Estimates for ideal, clean interfaces

At the ML-estimated r2SCAN+rVV10 level, tetragonal TaP(103) covered by cubic ZrN(100) shows an interface separation energy of 2.03 J/m².
According to ML-estimated r2SCAN+rVV10, orthorhombic MgSiN₂(010) covered by WC-type MoP(10-10) (remark: this method failed a lab check: work of separation) has an interface separation energy of 1.14 J/m².
At the ML-estimated r2SCAN+rVV10 level, Pm-3m SmRh(111) on P41212 SiO2(101) (remark: this method failed a lab check: work of separation) shows an interface separation energy of 3.04 J/m².
According to ML-estimated r2SCAN+rVV10, cubic LiZn(111) covered by orthorhombic ScGe₂(010) has an interface separation energy of 1.49 J/m².
According to ML-estimated r2SCAN+rVV10, orthorhombic CaTiO₃(100) covered by orthorhombic Cu₂SnTe₃(010) (remark: this method failed a lab check: work of separation) has an interface separation energy of 0.36 J/m².
According to ML-estimated r2SCAN+rVV10, orthorhombic Ca₂Sn(100) covered by orthorhombic Pd₃B(110) (remark: this method failed a lab check: work of separation) has an interface separation energy of 2.27 J/m².
At the ML-estimated r2SCAN+rVV10 level, P-3m1 MgI2(0001) on P42/mnm ZnF2(101) shows an interface separation energy of 0.26 J/m².
According to ML-estimated r2SCAN+rVV10, orthorhombic LaYO₃(100) covered by tetragonal Y₂BiO₂(103) (remark: this method failed a lab check: work of separation) has an interface separation energy of 1.32 J/m².